Properties predicted by machine learning for possibly hypothetical materials

When GaAs0.8125P0.1875/CdS on InP(001) is calculated with ML-HSE06 with spin–orbit coupling (remark: this method failed a lab check), the valence band step from CdS to GaAs$_{0.8125}$P$_{0.1875}$ is 1.46 eV.
When the In$_{x}$Al$_{1-x}$As (x = 0.4375)/In$_{0.25}$Al$_{0.75}$As$_{0.75}$Sb$_{0.25}$ heterojunction on a (110) In$_{0.75}$Al$_{0.25}$As substrate is calculated with ML-HSE06 with spin–orbit coupling (remark: this method failed a lab check), the valence band step from In$_{0.25}$Al$_{0.75}$As$_{0.75}$Sb$_{0.25}$ to In$_{0.4375}$Al$_{0.5625}$As is -0.19 eV.
We ran ML-HSE06 with spin–orbit coupling on the In$_{x}$Ga$_{1-x}$As (x = 0.375)/Al$_{x}$Ga$_{1-x}$Sb (x = 0.875) heterojunction on a (001) In$_{0.125}$Al$_{0.875}$Sb substrate (remark: this method failed a lab check) and found that its valence band step from Al$_{0.875}$Ga$_{0.125}$Sb to In$_{0.375}$Ga$_{0.625}$As is 0.11 eV.
We ran ML-HSE06 with spin–orbit coupling on the GaSb/Zn$_{0.5625}$Mg$_{0.4375}$S$_{0.3125}$Se$_{0.5}$Te$_{0.1875}$ heterojunction on a (110) Zn$_{0.6875}$Cd$_{0.3125}$Se substrate (remark: this method failed a lab check) and found that its valence band step from Zn$_{0.5625}$Mg$_{0.4375}$S$_{0.3125}$Se$_{0.5}$Te$_{0.1875}$ to GaSb is 2.05 eV.
We ran ML-HSE06 with spin–orbit coupling on the In$_{0.6875}$Al$_{0.1875}$Ga$_{0.125}$As/Al$_{x}$Ga$_{1-x}$Sb (x = 0.3125) heterojunction on a (110) InP substrate (remark: this method failed a lab check) and found that its valence band step from Al$_{0.3125}$Ga$_{0.6875}$Sb to In$_{0.6875}$Al$_{0.1875}$Ga$_{0.125}$As is -0.81 eV.
We ran ML-HSE06 with spin–orbit coupling on the In$_{0.3125}$Ga$_{0.6875}$As$_{0.125}$Sb$_{0.875}$/InAs heterojunction on a (001) GaSb substrate (remark: this method failed a lab check) and found that its valence band step from InAs to In$_{0.3125}$Ga$_{0.6875}$As$_{0.125}$Sb$_{0.875}$ is 0.60 eV.
When the Ge/GaAs$_{1-x}$P$_{x}$ (x = 0.125) heterojunction on a (001) Si$_{0.625}$Ge$_{0.375}$ substrate is calculated with ML-HSE06 with spin–orbit coupling (remark: this method failed a lab check), the valence band step from GaAs$_{0.875}$P$_{0.125}$ to Ge is 0.65 eV.
When InAs0.5P0.5/In0.6875Al0.3125As on In0.25Ga0.75As(001) is calculated with ML-HSE06 with spin–orbit coupling (remark: this method failed a lab check), the valence band step from In$_{0.6875}$Al$_{0.3125}$As to InAs$_{0.5}$P$_{0.5}$ is -0.02 eV.
When the In$_{x}$Al$_{1-x}$As (x = 0.5)/GaP$_{1-x}$Sb$_{x}$ (x = 0.3125) heterojunction on a (001) InP substrate is calculated with ML-HSE06 with spin–orbit coupling (remark: this method failed a lab check), the valence band step from GaP$_{0.6875}$Sb$_{0.3125}$ to In$_{0.5}$Al$_{0.5}$As is -0.57 eV.
We ran ML-HSE06 with spin–orbit coupling on the Ge/Si$_{1-x}$Ge$_{x}$ (x = 0.6875) heterojunction on a (110) GaAs substrate (remark: this method failed a lab check) and found that its valence band step from Si$_{0.3125}$Ge$_{0.6875}$ to Ge is 0.21 eV.
We ran ML-HSE06 with spin–orbit coupling on the In$_{0.4375}$Ga$_{0.5625}$As$_{0.5625}$P$_{0.4375}$/Al$_{x}$Ga$_{1-x}$P (x = 0.9375) heterojunction on a (001) GaAs substrate (remark: this method failed a lab check) and found that its valence band step from Al$_{0.9375}$Ga$_{0.0625}$P to In$_{0.4375}$Ga$_{0.5625}$As$_{0.5625}$P$_{0.4375}$ is 0.76 eV.
We ran ML-HSE06 with spin–orbit coupling on the Si$_{1-x}$Ge$_{x}$ (x = 0.65625)/Si$_{1-x}$Sn$_{x}$ (x = 0.03125) heterojunction on a (001) Si substrate (remark: this method failed a lab check) and found that its valence band step from Si$_{0.96875}$Sn$_{0.03125}$ to Si$_{0.34375}$Ge$_{0.65625}$ is 0.56 eV.
We ran ML-HSE06 with spin–orbit coupling on the AlAs$_{1-x}$P$_{x}$ (x = 0.3125)/In$_{0.0625}$Al$_{0.375}$Ga$_{0.5625}$As$_{0.1875}$Sb$_{0.8125}$ heterojunction on a (001) In$_{0.5}$Al$_{0.5}$As substrate (remark: this method failed a lab check) and found that its valence band step from In$_{0.0625}$Al$_{0.375}$Ga$_{0.5625}$As$_{0.1875}$Sb$_{0.8125}$ to AlAs$_{0.6875}$P$_{0.3125}$ is -1.06 eV.
We ran ML-HSE06 with spin–orbit coupling on the In$_{x}$Ga$_{1-x}$P (x = 0.6875)/In$_{0.1875}$Al$_{0.8125}$As$_{0.5625}$Sb$_{0.4375}$ heterojunction on a (001) AlP substrate (remark: this method failed a lab check) and found that its valence band step from In$_{0.1875}$Al$_{0.8125}$As$_{0.5625}$Sb$_{0.4375}$ to In$_{0.6875}$Ga$_{0.3125}$P is -0.76 eV.
When the Ge$_{1-x}$Sn$_{x}$ (x = 0.0625)/Si heterojunction on a (110) Si substrate is calculated with ML-HSE06 with spin–orbit coupling (remark: this method failed a lab check), the valence band step from Si to Ge$_{0.9375}$Sn$_{0.0625}$ is 1.23 eV.
We ran ML-HSE06 with spin–orbit coupling on In0.375Ga0.625As/Al0.375Ga0.625As0.1875Sb0.8125 on InP(001) (remark: this method failed a lab check) and found that its valence band step from Al$_{0.375}$Ga$_{0.625}$As$_{0.1875}$Sb$_{0.8125}$ to In$_{0.375}$Ga$_{0.625}$As is -0.49 eV.
When the Al$_{x}$Ga$_{1-x}$Sb (x = 0.375)/In$_{0.1875}$Al$_{0.8125}$As$_{0.4375}$Sb$_{0.5625}$ heterojunction on a (110) GaSb substrate is calculated with ML-HSE06 with spin–orbit coupling (remark: this method failed a lab check), the valence band step from In$_{0.1875}$Al$_{0.8125}$As$_{0.4375}$Sb$_{0.5625}$ to Al$_{0.375}$Ga$_{0.625}$Sb is 0.41 eV.
We ran ML-HSE06 with spin–orbit coupling on the GaAs/GaAs$_{1-x}$P$_{x}$ (x = 0.5) heterojunction on a (110) GaAs substrate (remark: this method failed a lab check) and found that its valence band step from GaAs$_{0.5}$P$_{0.5}$ to GaAs is 0.16 eV.
When MgSe/In0.125Al0.875P0.5625Sb0.4375 on InP(001) is calculated with ML-HSE06 with spin–orbit coupling (remark: this method failed a lab check), the valence band step from In$_{0.125}$Al$_{0.875}$P$_{0.5625}$Sb$_{0.4375}$ to MgSe is -1.89 eV.
When Si0.46875Ge0.53125/In0.875Ga0.125P on GaAs(110) is calculated with ML-HSE06 with spin–orbit coupling (remark: this method failed a lab check), the valence band step from In$_{0.875}$Ga$_{0.125}$P to Si$_{0.46875}$Ge$_{0.53125}$ is 0.49 eV.
When the InP/Al$_{0.125}$Ga$_{0.875}$As$_{0.1875}$Sb$_{0.8125}$ heterojunction on a (001) InP substrate is calculated with ML-HSE06 with spin–orbit coupling (remark: this method failed a lab check), the valence band step from Al$_{0.125}$Ga$_{0.875}$As$_{0.1875}$Sb$_{0.8125}$ to InP is -1.07 eV.
We ran ML-HSE06 with spin–orbit coupling on MgSe0.8125Te0.1875/Zn0.6875Mg0.3125Se0.625Te0.375 on InP(001) (remark: this method failed a lab check) and found that its valence band step from Zn$_{0.6875}$Mg$_{0.3125}$Se$_{0.625}$Te$_{0.375}$ to MgSe$_{0.8125}$Te$_{0.1875}$ is -0.63 eV.
We ran ML-HSE06 with spin–orbit coupling on the Al$_{0.0625}$Ga$_{0.9375}$P$_{0.1875}$Sb$_{0.8125}$/Hg$_{0.0625}$Cd$_{0.5625}$Mg$_{0.375}$Se heterojunction on a (001) GaSb substrate (remark: this method failed a lab check) and found that its valence band step from Hg$_{0.0625}$Cd$_{0.5625}$Mg$_{0.375}$Se to Al$_{0.0625}$Ga$_{0.9375}$P$_{0.1875}$Sb$_{0.8125}$ is 1.59 eV.
When the ZnTe/Zn$_{x}$Mg$_{1-x}$Te (x = 0.1875) heterojunction on a (001) InP substrate is calculated with ML-HSE06 with spin–orbit coupling (remark: this method failed a lab check), the valence band step from Zn$_{0.1875}$Mg$_{0.8125}$Te to ZnTe is 0.52 eV.
When In0.125Ga0.875As/InAs0.4375P0.5625 on GaAs(001) is calculated with ML-HSE06 with spin–orbit coupling (remark: this method failed a lab check), the valence band step from InAs$_{0.4375}$P$_{0.5625}$ to In$_{0.125}$Ga$_{0.875}$As is 0.03 eV.
We ran ML-HSE06 with spin–orbit coupling on the In$_{0.0625}$Al$_{0.4375}$Ga$_{0.5}$P/Al$_{0.0625}$Ga$_{0.9375}$As$_{0.5625}$P$_{0.4375}$ heterojunction on a (110) In$_{0.375}$Al$_{0.625}$As$_{0.375}$P$_{0.625}$ substrate (remark: this method failed a lab check) and found that its valence band step from Al$_{0.0625}$Ga$_{0.9375}$As$_{0.5625}$P$_{0.4375}$ to In$_{0.0625}$Al$_{0.4375}$Ga$_{0.5}$P is -0.42 eV.
We ran ML-HSE06 with spin–orbit coupling on the InAs/InAs$_{1-x}$P$_{x}$ (x = 0.375) heterojunction on a (001) GaAs substrate (remark: this method failed a lab check) and found that its valence band step from InAs$_{0.625}$P$_{0.375}$ to InAs is 0.21 eV.
We ran ML-HSE06 with spin–orbit coupling on the MgS$_{1-x}$Te$_{x}$ (x = 0.6875)/In$_{0.5}$Al$_{0.1875}$Ga$_{0.3125}$As heterojunction on a (001) InP substrate (remark: this method failed a lab check) and found that its valence band step from In$_{0.5}$Al$_{0.1875}$Ga$_{0.3125}$As to MgS$_{0.3125}$Te$_{0.6875}$ is -0.53 eV.
When the Cd$_{x}$Mg$_{1-x}$Se (x = 0.0625)/GaAs$_{1-x}$Sb$_{x}$ (x = 0.125) heterojunction on a (001) InP substrate is calculated with ML-HSE06 with spin–orbit coupling (remark: this method failed a lab check), the valence band step from GaAs$_{0.875}$Sb$_{0.125}$ to Cd$_{0.0625}$Mg$_{0.9375}$Se is -1.94 eV.
We ran ML-HSE06 with spin–orbit coupling on the In$_{x}$Al$_{1-x}$As (x = 0.6875)/AlAs heterojunction on a (001) GaAs substrate (remark: this method failed a lab check) and found that its valence band step from AlAs to In$_{0.6875}$Al$_{0.3125}$As is 0.64 eV.
We ran ML-HSE06 with spin–orbit coupling on the Ge/InAs$_{1-x}$P$_{x}$ (x = 0.75) heterojunction on a (001) CdS$_{0.125}$Se$_{0.875}$ substrate (remark: this method failed a lab check) and found that its valence band step from InAs$_{0.25}$P$_{0.75}$ to Ge is 0.93 eV.
When the In$_{x}$Ga$_{1-x}$As (x = 0.5625)/GaSb heterojunction on a (001) InP substrate is calculated with ML-HSE06 with spin–orbit coupling (remark: this method failed a lab check), the valence band step from GaSb to In$_{0.5625}$Ga$_{0.4375}$As is -0.82 eV.